Calculated results with some random noise added

zincblende gallium phosphide, diffusion of the Se_P-v_P complex, +2 charge state; approximate r2SCAN meta-GGA (remark: The guest and the vacancy have formal charges of one sign, so they may repel, and be kept together only by the definition; The lowest form's or the saddle's largest moves, in the smaller cell and then in HSE06, add up to over 0.8 Å, so HSE06's value is less sure); 3D migration energy barrier Em: 3.1 eV
monoclinic hafnium oxide, C_O–F_O; approximate HSE06 hybrid DFT; transition level (+4/+2) above Ev: 2.61 eV
low quartz (silica), Ga_Si–S_O; approximate HSE06 hybrid DFT (remark: Ga_Si–S_O(+3) has rearranged away from the named sites; Ga_Si–S_O(+3) may not be converged); triple donor level (+3/+2) above Ev: 0.59 eV
4H-silicon carbide in P6₃mc, no. 186, Be_Si–Cl_C; approximate HSE06 hybrid DFT; complex binding energy (Be_Si[-2] + Cl_C[+3] ⇌ (Be_Si–Cl_C)[+1], positive = bound): 4.67 eV
2H-molybdenum disulfide, Cl_S–Hᵢ; approximate HSE06 hybrid DFT; transition level (+2/0) above Ev: 1.29 eV
CaF2 in Fm-3m, vanadium migration by the interstitial mechanism, fluorite-type, charge +3, unpaired electrons: 2; approximate HSE06 hybrid DFT (remark: r2SCAN's barrier changed by -0.44 eV from the smaller supercell to the larger, so it may not be converged in the cell's size); 3D migration energy barrier Em: 2.02 eV
bixbyite indium oxide, diffusion of the Zr_In-v_In complex, -2 charge state; approximate r2SCAN meta-GGA; 3D migration energy barrier Em: 2.92 eV
alpha-gallium nitride, B_Ga–Liᵢ; approximate HSE06 hybrid DFT; complex binding energy (Fermi level at the valence band maximum, positive = bound): -0.16 eV
2H-WS2 in P63/mmc, N on S's site next to N on S's site; approximate HSE06 hybrid DFT (remark: N_S–N_S(-2) has its parts in two layers); complex binding energy (Fermi level in the middle of the gap, positive = bound): -0.26 eV
BN in F-43m, C on B's site next to S on N's site; approximate HSE06 hybrid DFT (remark: C_B–S_N(0) can rearrange into a lower defect; C_B–S_N can rearrange into a lower defect); complex binding energy (C_B[-1] + S_N[+1] ⇌ (C_B–S_N)[0], positive = bound): 1.59 eV
diamond cubic silicon in Fd3̄m, no. 227, As_Si–v_Si; approximate HSE06 hybrid DFT; complex binding energy (Fermi level at the valence band maximum, positive = bound): 0.41 eV
monoclinic zirconia, Ca_Zr–Sr_Zr; approximate HSE06 hybrid DFT (remark: the host may rearrange around Ca_Zr–Sr_Zr(0); the host may rearrange around Ca_Zr(0); the host may rearrange around Sr_Zr(0)); complex binding energy (Ca_Zr[0] + Sr_Zr[0] ⇌ (Ca_Zr–Sr_Zr)[0], positive = bound): 1.32 eV
alpha-alumina in R3̄c, no. 167, N_O–Zr_Al; approximate HSE06 hybrid DFT; complex binding energy (N_O[0] + Zr_Al[+1] ⇌ (N_O–Zr_Al)[+1], positive = bound): -0.52 eV
HfZrO4 in Pc, Al on Zr's site next to Si on Hf's site, an ordered alloy; approximate HSE06 hybrid DFT (remark: some electrons of Al_Zr–Si_Hf(-2) may be the host's own); complex binding energy (Al_Zr[-1] + Si_Hf[-1] ⇌ (Al_Zr–Si_Hf)[-2], positive = bound): 0.24 eV
β-silicon nitride, C_N–Oᵢ; approximate HSE06 hybrid DFT; complex binding energy (C_N[+1] + Oᵢ[0] ⇌ (C_N–Oᵢ)[+1], positive = bound): 1.84 eV
bixbyite yttrium oxide, diffusion of the Fe_Y-v_Y complex, -3 charge state, unpaired electrons: 5; approximate r2SCAN meta-GGA; 3D migration energy barrier Em: 2.08 eV